Within ML-HSE06, tetragonal NdTaSe4 in #109 (remark: without LO-TO splitting) is found to have a highest optical phonon frequency at Γ of 255 cm^-1.
InAs0.5P0.5/GaAs0.4375P0.5625 on GaAs(001) was studied in ML-HSE06 with spin–orbit coupling (remark: this method failed a lab check), where its valence band offset of InAs0.5P0.5 with respect to GaAs0.4375P0.5625 equals 0.23 eV.
amorphous Sn61Sb33W6 oxide was studied in ML-r2SCAN+rVV10 (remark: a learned potential made the glass), where its elastic modulus (E) equals 108 GPa.
Within ML-r2SCAN+rVV10, the (010) face of orthorhombic Be2MgSe3 in #44 is found to have an E_vac − E_VBM of 6.34 eV.
Within ML-r²SCAN, the (011) surface of Lu3Ir3Au8 in Immm is found to have a specific surface energy of 1.27 J/m².
a-Zr0.55Ti0.26La0.19O1.91 was studied in ML-r²SCAN (remark: a learned potential made the glass), where its ε(0) equals 24.8.
Oxygen-site fluorine in orthorhombic B2O3 (boric oxide) in #36 (defect formation energy minimized over growth conditions) was studied in ML-r2SCAN with HSE06 band edges (remark: further charges may be stable), where its formation energy ΔEf with the Fermi level at the center of the bandgap equals 1.76 eV.
YTe on Ge(110) was studied in ML-r2SCAN with HSE06 band edges (remark: this method failed a lab check), where its φBn equals 0.65 eV.
C9H5NO3 in Pbcn was studied in ML-r²SCAN, where its estimated band-gap energy equals 2.30 eV.
a-Te0.69Ge0.28S0.03 was studied in ML-r2SCAN+rVV10 (remark: a learned potential made the glass), where its formation energy per atom equals 0.06 eV per atom.
amorphous SiO2/HfO2 with a mixed-oxide dipole layer (50% B, 50% V) was studied in ML-r²SCAN (remark: a learned potential made the glass; this method failed a lab check; the HfO2 is largely crystalline), where its Vth change equals -0.195 V.
triclinic C9H11Cu2N15 in #2 was studied in ML-r2SCAN and r2SCAN+rVV10, where its ion-clamped dielectric constant equals 3.31.
the a-Nb0.8Pr0.2O2.3/GaN insulator-semiconductor interface was studied in ML-r2SCAN with hybrid band edges (remark: a learned potential made the glass; this method failed a lab check; 4f levels left out), where its CBO (Nb0.8Pr0.2O2.3 minus GaN) equals 1.02 eV.
Within ML-r2SCAN+rVV10, PdSe2 monolayer supported on VS2 is found to have an unrelaxed interfacial cleavage energy of 0.30 J/m².
Within ML-r2SCAN and HSE06, tetragonal RaSr3Ti4O12 in #123 is found to have a static k value of 169.
V2B3 on top of H-terminated diamond (111) was studied in ML-r²SCAN, where its interface energy equals 2.25 J/m².
Within ML-r²SCAN, La at infinite dilution in tetragonal In (indium metal) in #139 is found to have a solution energy referenced to the solute's elemental chemical potential of -1.88 eV.
Ti4RhIn3 in P4/mmm was studied in ML-r²SCAN, where its ħω_p equals 2.86 eV.
Within ML-r²SCAN, Al0.64Co0.19B0.12Zr0.05 metallic glass (remark: a learned potential made the glass) is found to have a ρ of 4.26 g/cm³.
arsenene monolayer supported on Au (111) was studied in ML-r2SCAN+rVV10 with HSE06 band edges (remark: this method failed a lab check), where its φBn equals 0.71 eV.
MoSi2N4 monolayer supported on Pb (100) was studied in ML-r2SCAN+rVV10, where its unrelaxed interfacial cleavage energy equals 0.28 J/m².
triclinic Na2Mn3O7 in #2 was studied in ML-r2SCAN+U, where its estimated band-gap energy equals 2.04 eV.
the interface of β-(In0.125Ga0.875)2O3 with β-(Al0.75Ga0.25)2O3, coherently strained to (001)-oriented β-In0.25Ga1.75O3 was studied in an ML model of a dielectric-dependent hybrid with spin–orbit coupling (remark: this method failed a lab check), where its valence band offset of β-In0.25Ga1.75O3 with respect to β-Al1.5Ga0.5O3 equals 0.25 eV.
tetragonal La5InS8 in #82 was studied in ML-r2SCAN+rVV10, where its CBM effective mass equals 0.87 mₑ.